We used a machine-learned model to estimate what the named method would give for every value below; these are not calculations or measurements. Some random noise has been added.

The neutral binding energy (referenced to the two isolated neutral defects, positive if pairing is favoured) obtained with ML-HSE06 for the first-neighbour pair formed by the Cr interstitial and one Ga atom in place of a host W atom in WSe2 (P63/mmc) is 2.7 eV.
Density functional theory with ML-HSE06 puts the pair dissociation energy (energy needed to split the neutral pair into isolated neutral defects) for MoS2 (P63/mmc) with Co on the Mo sublattice sitting right next to one Li atom in place of a host Mo atom at 0.4 eV.
We consider Te occupying one Se site and Be substituting for W in adjacent positions in the monolayer WSe2 lattice, for which the ML-HSE06 binding energy (separated minus paired, all defects neutral) is about 0.6 eV.
When the Ni interstitial as a nearest neighbour of an interstitial Zr atom in α-Al2O3 is treated with ML-HSE06, the binding energy (drop in energy from two distant neutral defects to one neutral pair) is 1.7 eV.
Evaluating the defect-pair binding energy (all species neutral, positive for attraction) for S occupying one Se site in the first coordination shell of a single Be atom replacing Mo in monolayer MoSe2 with ML-HSE06 gives 0.45 eV.
For the neutral complex binding energy of interstitial Cl paired with substitutional N on the O site at nearest-neighbour distance in LaAlO3 (R-3c), ML-HSE06 yields 1.4 eV.
The ML-HSE06 data give the binding energy (neutral pair relative to its separate neutral parts, positive if bound) for an interstitial Li atom directly beside one Ti atom in place of a host Sc atom in bixbyite Sc2O3 as 0.7 eV.
When a pair of adjacent defects in ZnS (F-43m) comprising N substituting for S and the P-on-Zn substitution is treated with ML-HSE06, the pair binding strength (energy by which the neutral pair lies below its separate neutral constituents) is 4.6 eV.
Note on Si at a site normally held by S next to substitutional Hf on the W site in monolayer WS2: neutral-state binding energy with ML-HSE06 is 0.9 eV.
With the ML-HSE06 functional, the pair binding energy (energy of the isolated neutral defects minus that of the neutral pair) for an added Al atom on top of the layer as a nearest neighbour of Cl occupying one S site in monolayer WS2 works out to 2.9 eV.
Density functional theory with ML-HSE06 puts the pair binding energy (neutral charge states, negative if unbound) for a single Ti interstitial as a nearest neighbour of an interstitial C atom in La2O3 at 4.4 eV.
As for an interstitial Na atom in the first coordination shell of the Mo_Ti substitutional defect in TiO2 (I41/amd) (remark: all defects neutral), the pair binding energy with ML-HSE06 comes out at 2.8 eV.
ML-HSE06 predicts the binding energy (separated minus paired, all defects neutral) for a defect pair in ZnSe with an empty Se lattice site next to Mn at an interstitial site to be 1.76 eV.
Question: For the 1NN complex of Nb at a site normally held by B with one Fe atom in place of a host B atom in zinc-blende BAs, what is the association energy (energy released on pairing, with all species neutral) in ML-HSE06? Answer: about 1.5 eV.
Q: What is the ML-HSE06 pair binding energy (energy of the isolated neutral defects minus that of the neutral pair) for the nearest-neighbour pair of interstitial S and the W interstitial in cuprite Cu2O? A: about 2.7 eV.
